Estimated by a model fitted to DFT

[estimated HSE06] rutile TiO2, Nb on Ti's site next to interstitial Cr (remark: shallow levels aren't counted): energy of the +1/0 transition above the valence band top = 3.14 eV
[estimated HSE06] c-In2O3, nearest-neighbor pair of lutetium substituting for indium and substitutional lithium on the indium sublattice: fixed-charge binding energy (q = -1) = 0.21 eV
[ML-predicted HSE06] BN in F-43m, extra, interstitial Cu atom next to an extra, interstitial H atom: binding energy (positive if they attract) (Cu_i(+1) + H_i(+1) → Cu_i–H_i(+2)) = -0.1 eV
[ML-predicted HSE06] HfO2 in Pca21, interstitial Na atom immediately neighbouring substitutional Lu on the Hf site (remark: shallow levels aren't counted): transition level above valence band (0/-2) = 5.72 eV
[estimated HSE06] zinc-blende GaAs, interstitial Co atom directly beside the Li_i defect: binding energy for Co_i(+1) + Li_i(+1) → Co_i–Li_i(+2) = -0.23 eV
[ML-HSE06] alpha-quartz SiO2, Cd at a site normally held by Si directly beside the O_i defect (remark: shallow levels aren't counted): thermodynamic charge transition level (-1/-2) from the valence band = 4.36 eV
[estimated HSE06] bulk 2H-MoS2, Te substituting for S adjacent to an interstitial F atom (remark: shallow levels aren't counted): 0/-1 ionization level above the VBM = 0.14 eV
[ML-HSE06] hexagonal La2O3, As occupying one La site and the C-on-La substitution on neighbouring sites: pair binding energy (As_La(+2) + C_La(+3) → As_La–C_La(+5)) = 0.53 eV
[estimated HSE06] rhombohedral LaAlO3 in R-3c, Ge-on-La substitution adjacent to W at a site normally held by La: binding energy of the pair in charge state +3 = 0.3 eV
[ML-predicted HSE06] monoclinic ZrO2 in P21/c, Y on Zr's site next to interstitial O (remark: shallow levels aren't counted): +1/-1 ionization level above the VBM = 1.24 eV
[ML-predicted HSE06] θ-Al2O3, Ca on Al's site next to interstitial C (remark: shallow levels aren't counted): ε(-1/-2) above the valence band maximum = 5.32 eV
[ML-HSE06] β-Si3N4, silicon vacancy beside silver replacing a silicon atom (remark: shallow levels aren't counted): +1/0 ionization level above the VBM = 0.43 eV
[ML-DFT-HSE06] ZnO, complex of an interstitial vanadium atom and an interstitial H atom (remark: shallow levels aren't counted): transition level above valence band (+4/+3) = 0.82 eV
[ML-HSE06] wurtzite GaN, single O interstitial as a nearest neighbour of C on the Ga sublattice: binding energy for all-neutral constituents = 2.24 eV
[surrogate HSE06] Cu2O in Pn-3m, interstitial Fe, q = 0, cuprite: activation energy for migration = 0.5 eV
[ML-HSE06] diamond, interstitial N next to interstitial N: binding energy (positive if they attract) (between neutral defects) = 4.15 eV
[ML-HSE06] zinc-blende GaP, Sc on Ga's site next to Ti on Ga's site (remark: shallow levels aren't counted): transition level for +1/0 relative to the VBM = 1 eV
[ML-estimated HSE06] germanium, extra Cl atom between lattice sites in the first coordination shell of a single Sb atom replacing Ge: stabilization energy of the pair in Sb_Ge(+1) + Cl_i(0) → Sb_Ge–Cl_i(+1) = 0 eV
[surrogate HSE06] wurtzite AlN, Ba_Al-Sn_Al pair: charge-neutral pair binding energy = 3.75 eV
[ML-predicted HSE06] tetragonal GeO2, complex of Sc on the Ge site and Ti substituting for Ge: energy released by the reaction Sc_Ge(-1) + Ti_Ge(0) → Sc_Ge–Ti_Ge(-1) = 0.12 eV
[ML-estimated HSE06] zinc-blende InP, Na on In's site next to interstitial Na: binding energy (attraction positive) for Na_In(-2) + Na_i(+1) → Na_In–Na_i(-1) = 0.88 eV
[ML-estimated HSE] 3C-silicon carbide in F-43m, complex formed by a boron-on-carbon substitution and vanadium in an interstitial position (remark: shallow levels aren't counted): trap depth E_c − E_t (1+/0) = 0.25 eV
[ML-estimated HSE06] sinoite (Si2N2O), Li on Si's site next to interstitial Li: pair binding energy at total charge +1 = 1.11 eV
[estimated HSE06] hafnon (HfSiO4), Si_Hf substitutional defect adjacent to Sc occupying one Hf site: fixed-charge binding energy for Sc_Hf(-1) + Si_Hf(-1) → Sc_Hf–Si_Hf(-2) = -0.11 eV